Surrogate-model predictions

According to ML-estimated HSE06, a C_Si-Sb_Si pair in 4H-SiC has a complex binding energy ((C_Si-Sb_Si) (q = +1) from C_Si (q = 0) + Sb_Si (q = +1), > 0 is attractive) of 0.17 eV.

According to surrogate HSE06, Cr diffusing interstitially in monoclinic HfO₂ (+2 charge state) has a migration barrier of 2.89 eV.